# Machine-learning estimates for materials that may not exist

When the Fe(110)/Si-ended 312 MAX-type Ti3SiC2(0001) interface is calculated with ML-r²SCAN+rVV10, the equilibrium interface separation deq is 1.9 Å.
When Sc2Si [Pmma] is calculated with ML-r²SCAN, the optical reflectivity R at 550 nm is 50 %.
We ran ML-r²SCAN+rVV10 on AuTl7I12 [R-3, #148] and found that its in-plane (ab) electron effective mass is 3 m_0.
When URhGa [P63mc, #186] is calculated with ML-r²SCAN, the absolute value of the spin polarization at EF is 2 %.
We ran ML-r²SCAN on MgCa2Ag4 [Pnna, #52] and found that its stiffness matrix element C13 is 37 GPa.
When Sr2Zn5In5Ga2 [I4mm, #107] is calculated with ML-r²SCAN (remark: probably metallic, and in good metals electrons carry most of the heat), the minimum phonon thermal conductivity is 0.53 W m-1 K-1.
We ran ML-r²SCAN on SrPrNiGaO5 [Cm, #8] and found that its ρ is 6.4 g/cm3.
When Bi7Ru16NbO48 [P-31m] is calculated with ML-r²SCAN, the stiffness matrix element C13 is 95 GPa.
When K3Gd2PuTe6 [C2/m, #12] is calculated with ML-r²SCAN+rVV10 shifted to the HSE06 gap, the estimated energy difference ΔE (absorption onset minus band gap) is 0.39 eV.
When Li2CdGeO4 [Pnma] is calculated with ML-r²SCAN, the phonon free energy at 1000 K is -203 meV per atom.
We ran ML-r²SCAN on TiPt5Ga2 [P4/mmm] and found that its g(EF) is 0.30 per eV per atom.
We ran ML-r²SCAN on Hf3InB4 [P-6m2, #187] and found that its imaginary part of the interband dielectric function at 1.5 eV is 21.
When FeHf4Zn2In [P4/mmm, #123] is calculated with ML-r²SCAN, the stiffness matrix element C11 is 173 GPa.
We ran ML-r²SCAN on Cu2Te3S [Pm, #6] and found that its unscreened Drude plasma frequency ħω_p is 4.4 eV.
When Ba2LaGaTe5 [Cmc21, #36] is calculated with ML-r²SCAN+rVV10, the estimated band gap with SOC is 0.5 eV.
When Hf2Se [R-3] is calculated with ML-r²SCAN, the dip position in the reflection spectrum is 515 nm.
We ran ML-r²SCAN+rVV10 on AsTe6I3 [R-3c, #167] and found that its ZPE is 17 meV per atom.
We ran ML-r²SCAN on Mg2Zr2As3PSe12 [C2/c, #15] and found that its r²SCAN bandgap excluding SOC is 1.0 eV.
When Zr4PFeCo2 [P-43m, #215] is calculated with ML-r²SCAN, the mean interband ε″ (800–2500 nm) is 34.
We ran ML-r²SCAN on BaRu2As2 [I4/mmm, #139] and found that its ρ is 7.7 g/cm3.
We ran ML-r²SCAN+rVV10 shifted to the HSE06 gap on NaRbY2Te4 [P-6m2, #187] and found that its refractive index along the c axis at 589 nm is 2.6.
When C12H10N2O3 [P-1] is calculated with ML-HSE, the magnetic moment per atom is 0.00 μB per atom.
When Sr2ZnO2Br2 [C2/m, #12] is calculated with ML-r²SCAN+rVV10 shifted to the HSE06 gap, the long-wavelength refractive-index anisotropy is 0.05.
We ran ML-r²SCAN+rVV10 on a NdCd(100) (Pm-3m)/AuSn(0001) (P63/mmc) junction, fit 2 and found that its shortest interatomic distance across the interface is 2.9 Å.
When SrCaB12 [P4/mmm, #123] is calculated with ML-r²SCAN, the optical reflectivity R at 633 nm is 28 %.
We ran ML-r²SCAN+U on Pb3Sn2VO9 [C2/m, #12] and found that its E(VB) − E(VB−1) in the spin channel of the valence-band maximum is 0.76 eV.
We ran ML-r²SCAN+rVV10 on BaLiN [C2/m, #12] (at a temperature of 300 K) and found that its lattice part of the thermal conductivity along c is 2.1 W m-1 K-1.
When Dy2ZrSe5 [Pnma, #62] is calculated with ML-r²SCAN shifted to the HSE06 gap, the direct absorption onset at α = 10 μm⁻¹ is 2.6 eV.
We ran ML-r²SCAN on Li2BaSe2 [I4/m] (at 300 K) and found that its median phonon scattering time for heat-carrying modes is 10 ps.
We ran ML-HSE on Mg2InIO6 [C2/m, #12] and found that its estimated lowest direct energy gap with spin–orbit effects is 3.2 eV.
We ran ML-r²SCAN+rVV10 on Sc2CrTe5 [P-3m1, #164] and found that its atomisation energy per atom is 4.1 eV/atom.
We ran ML-HSE06 with spin–orbit coupling on AlAs0.75Sb0.25/InP on Al0.125Ga0.875As(110) and found that its estimated Eg(InP) is 1.4 eV.